ML estimates for known or invented materials (not first-principles results):

Calculations on monolayer ZrS3 on Al(100) with ML-r2SCAN+rVV10 yield an unrelaxed W_sep of 0.70 J m-2.

With ML-DFT (r2SCAN), we obtain for CdP2 in C2/c an average linear thermal expansion coefficient at 300 K of 7.3 ppm/K.

Calculations on an YIn3/diamond(111) Schottky junction with ML-DFT (r2SCAN) yield an interfacial energy γ of 3.14 J m-2.

Calculations on PtLa3CaSi3 in Pmm2 with ML-DFT (r2SCAN) yield a predicted band-gap energy of 0.00 eV.

Calculations on a Pm-3m SrTl(110) contact on P6_3mc GaN(10-10) with ML-r2SCAN+rVV10 with HSE06 band edges (remark: this method failed a lab check) yield an n-type barrier height of 1.27 eV.

With ML-DFT (r2SCAN), we obtain for Te3Pt16Au2S in C2/m an E_form of -0.07 eV per atom.

With ML-r2SCAN+rVV10, we obtain for AuPdF5 (11-1) in C2/c a surface energy per unit area of 0.41 J m-2.

With ML-HSE06 with spin–orbit coupling, we obtain for a GaSb/AlAs1−xSbx (x = 0.625) heterostructure on a (001) InP substrate (remark: this method failed a lab check) an Ec(AlAs0.375Sb0.625) - Ec(GaSb) of -0.04 eV.

With ML-r2SCAN+rVV10, we obtain for CaLiBr3 in Pnma an E_form of -2.07 eV per atom.

With ML-r2SCAN+rVV10 with HSE06 band edges, we obtain for Pnma NdRhO3(011)/P-3m1 La2O3(0001) (remark: 4f levels left out) an Ev(NdRhO3) - Ev(La2O3) of 1.06 eV.

With ML-DD-RSH-CAM, we obtain for N_O in FeInO4 in Cm (remark: further charges may be stable) an acceptor ionization energy (0/-1) of 2.20 eV.

Calculations on a ScRh/β-Ga2O3(100) Schottky junction with ML-r2SCAN with HSE06 band edges (remark: this method failed a lab check) yield an n-type barrier height of 0.06 eV.

With ML-DFT (r2SCAN), we obtain for GaCo2Se4 in Fd-3m a K0 of 90 GPa.

Calculations on the Pb(110)/monolayer Bi2Se3 contact with ML-r2SCAN+rVV10 yield an unrelaxed W_sep of 0.47 J m-2.

Calculations on Zn3CaGeN4 (010) in Cm with ML-DFT (r2SCAN) yield a surface energy per unit area of 1.42 J m-2.

With ML-HSE06 with spin–orbit coupling, we obtain for a GaSb/In0.4375Ga0.5625As0.25Sb0.75 heterostructure on a (001) GaAs substrate (remark: this method failed a lab check) an Ev(GaSb) - Ev(In0.4375Ga0.5625As0.25Sb0.75) of 0.06 eV.

With ML-hybrid DFT (HSE06), we obtain for SnCdLi2Te4 (001) in I-42m (from the bulk band edges) a valence band maximum below the vacuum level of 5.06 eV.

With ML-r2SCAN+U, we obtain for CrGaFe2O6 in R3 an E_form of -1.95 eV per atom.

Calculations on FeCaBaN2 (10-1) in C2/m with ML-DFT (r2SCAN) yield a surface energy per unit area of 0.61 J m-2.

Calculations on R32 Ni3Se2(10-11) on Fm-3m SrO(100) with ML-r2SCAN+rVV10 with HSE06 band edges (remark: this method failed a lab check) yield an n-type barrier height of 2.92 eV.

Calculations on the (100) surface of Am2PbO5 in P21/c with an ML model of the study of adsorption in HSE06+D4 (starting from r2SCAN's structures) yield a ΔE_ads(OH) at the HSE06-D4 level of 1.42 eV.

Calculations on Cl_Cs in CuLu2CsS4 in Cmcm with ML-hybrid DFT (HSE06) (remark: further charges may be stable) yield a transition level ε(+1/0) measured from the VBM of 0.68 eV.

With ML-r2SCAN+rVV10 with HSE06 band edges, we obtain for I4_1/amd TaBO4(110)/C2/m As2Te3(100) an Ev(TaBO4) - Ev(As2Te3) of -4.36 eV.

With ML-DFT (r2SCAN), we obtain for amorphous Si78Al19Y3 oxynitride with 6% N (remark: a learned potential made the glass) a predicted band gap (tail states included) of 4.32 eV.